ML-r2SCAN meta-GGA gives As3CuGe4La2 (space group P-4m2) a lowest plasmon energy of 15 eV.